A fitted model's guesses for known or invented materials (not calculations)

formula, symmetry, system, functional, remark, result
triclinic TcYSr₂O₆, No. 1, "substitutional lithium impurity at the strontium site (LiSr), optimal growth conditions for forming the defect", ML-r2SCAN with HSE06 band edges, further charges may be stable, formation energy with Fermi level in mid gap 1.12 eV
rhombohedral Re₅Te₁₂, No. 167, -, ML-r2SCAN+U, -, predicted band gap 0.32 eV
rhombohedral Ga₄Th₂Y₇Li₂, No. 160, -, ML-r²SCAN, -, shear modulus 31.9 GPa
tetragonal Hf₃Pt₂Pd, No. 123, -, ML-r²SCAN, -, bulk modulus 186 GPa
"junction between aluminum arsenide and Hg₀.₀₆₂₅Cd₀.₉₃₇₅S₀.₁₂₅Se₀.₅₆₂₅Te₀.₃₁₂₅, strained to GaAs (001)", -, -, ML-HSE06 with spin–orbit coupling, this method failed a lab check, electron barrier from the first layer into the second -0.78 eV
amorphous tantalum germanium oxynitride (Ta₀.₅₆Ge₀.₄₄O₁.₄₄N₀.₅₆), -, -, ML-r²SCAN, a learned potential made the glass, formation energy -2.03 eV/atom
Al0.0625Ga0.9375N/In0.0625Al0.625Ga0.3125N on ZnO(10−10), -, -, ML-HSE06 with spin–orbit coupling, this method failed a lab check, hole barrier from the first layer into the second 0.25 eV
orthorhombic RhScGe, No. 62, -, ML-r²SCAN, -, formation energy -1.07 eV per atom
monoclinic BaGe₇N₁₀, No. 7, "neutral missing nitrogen atom (VN), N-rich", ML-r²SCAN, -, formation energy 2.02 eV
Ta₂Se/1L tin diselenide contact, -, -, ML-r2SCAN+rVV10 with HSE06 band edges, this method failed a lab check, electron barrier 0.13 eV
monoclinic MgCl₂·12H₂O, No. 14, -, ML-r2SCAN+rVV10, -, electron effective mass 0.50 electron masses
tetragonal AlIn₃Sb₄, No. 121, substitutional magnesium impurity at the indium site (MgIn), ML-r2SCAN+rVV10 with HSE06 band edges, further charges may be stable, transition level above valence band (0/-1) 0.02 eV